{"formula": "TiN(001) bonded to Mg-ended cubic perovskite-structured KMgF3(001)", "xc": "ML-r2SCAN+rVV10", "remark": "this method failed a lab check", "work of adhesion (capped at twice the metal surface energy) [J/m^2]": 0.62}
{"formula": "Ni(111) bonded to ThH2-structured Pt2Si(101)", "xc": "ML-r2SCAN+rVV10", "remark": "this method failed a lab check", "work of adhesion (capped at twice the metal surface energy) [J/m^2]": 3.17}
{"formula": "CuPd(110) on TaSi2(0001) (C40 structure)", "xc": "ML-r2SCAN+rVV10", "remark": "this method failed a lab check", "work of adhesion (capped at twice the metal surface energy) [J/m^2]": 4.03}
{"formula": "Al(111) bonded to orthorhombic perovskite-structured LaInO3(100)", "xc": "ML-r2SCAN+rVV10", "remark": "this method failed a lab check", "work of adhesion (capped at twice the metal surface energy) [J/m^2]": 1.76}
{"formula": "Cu(001) bonded to rutile-structured RuO2(110)", "xc": "ML-r2SCAN+rVV10", "remark": "this method failed a lab check", "work of adhesion (capped at twice the metal surface energy) [J/m^2]": 2.16}
{"formula": "Ir(111) bonded to Ti-ended 211 MAX-structured Ti2GaC(0001)", "xc": "ML-r2SCAN+rVV10", "remark": "this method failed a lab check", "work of adhesion (capped at twice the metal surface energy) [J/m^2]": 6.0}
{"formula": "Fe(110) on B-ended HfB2(0001) (aluminium diboride structure)", "xc": "ML-r2SCAN+rVV10", "remark": "this method failed a lab check", "work of adhesion (capped at twice the metal surface energy) [J/m^2]": 5.6}
{"formula": "V(110) bonded to B-ended aluminium diboride-structured ZrB2(0001)", "xc": "ML-r2SCAN+rVV10", "remark": "this method failed a lab check", "work of adhesion (capped at twice the metal surface energy) [J/m^2]": 5.9}
{"formula": "CuAu(101) bonded to Ga2O3(01−12) (corundum type)", "xc": "ML-r2SCAN+rVV10", "remark": "this method failed a lab check", "work of adhesion (capped at twice the metal surface energy) [J/m^2]": 1.25}
{"formula": "Pt(111) bonded to scheelite-structured SrMoO4(112)", "xc": "ML-r2SCAN+rVV10", "remark": "this method failed a lab check", "work of adhesion (capped at twice the metal surface energy) [J/m^2]": 0.75}
{"formula": "Zr(0001) bonded to CrB-structured VB(101)", "xc": "ML-r2SCAN+rVV10", "remark": "this method failed a lab check", "work of adhesion (capped at twice the metal surface energy) [J/m^2]": 3.82}
{"formula": "Pt(001) bonded to aluminium diboride-structured MgB2(10−11)", "xc": "ML-r2SCAN+rVV10", "remark": "this method failed a lab check", "work of adhesion (capped at twice the metal surface energy) [J/m^2]": 4.59}
{"formula": "Al(001) on Pt2Si(101) (ThH2 structure)", "xc": "ML-r2SCAN+rVV10", "remark": "this method failed a lab check", "work of adhesion (capped at twice the metal surface energy) [J/m^2]": 2.41}
{"formula": "Rh(111) on MgF2(100) (rutile structure)", "xc": "ML-r2SCAN+rVV10", "remark": "this method failed a lab check", "work of adhesion (capped at twice the metal surface energy) [J/m^2]": 0.448}
{"formula": "TiN(001) bonded to K-ended cubic perovskite-structured KMgF3(001)", "xc": "ML-r2SCAN+rVV10", "remark": "this method failed a lab check", "work of adhesion (capped at twice the metal surface energy) [J/m^2]": 0.362}
{"formula": "Cu3Au(111) bonded to FeB-structured ZrSi(210)", "xc": "ML-r2SCAN+rVV10", "remark": "this method failed a lab check", "work of adhesion (capped at twice the metal surface energy) [J/m^2]": 2.76}